MgNi4Si6 in I-42m, (110) surface / ML-r²SCAN / surface energy: 1.14 J m-2